Estimates for ideal, clean interfaces

[estimated r2SCAN+rVV10] Hf₂Ge(112) [I4/mcm]/Ca₄P₂O(101) [I4/mmm] junction (remark: this method failed a lab check: work of separation): work of separation per unit area = 1.47 J/m^2
[estimated r2SCAN+rVV10] SrSn(111) [Cmcm]/ScB₂(101̄1) [P6/mmm] junction: work of separation per unit area = 1.55 J/m^2
[estimated r2SCAN+rVV10] Ti₂InN(0001) [P6₃/mmc]/BiVO₄(010) [Pbcn] junction (remark: this method failed a lab check: work of separation): work of separation per unit area = 3.91 J/m^2
[estimated r2SCAN+rVV10] Fd-3m PrPt2(100) on Im-3m W(111): work of separation per unit area = 4.17 J/m^2
[estimated r2SCAN+rVV10] LiPd(101̄1) [P6̄m2]/MgGeO₃(110) [C2/c] junction (remark: this method failed a lab check: work of separation): work of separation per unit area = 1.27 J/m^2
[estimated r2SCAN+rVV10] V(110) on B-ended ReB2(0001) (rhenium diboride structure) (remark: this method has passed no lab check, and failed one on pairs that react): interface separation energy = 5.39 J/m^2
[estimated r2SCAN+rVV10] Ti₂GaC(0001) [P6₃/mmc]/CsPbBr₃(010) [Pnma] junction (remark: this method failed a lab check: work of separation): work of separation per unit area = 2.34 J/m^2
[estimated r2SCAN+rVV10] NbIr(100) [P4/mmm]/Pt₂Te₃(0001) [R3̄m] junction: work of separation per unit area = 1.99 J/m^2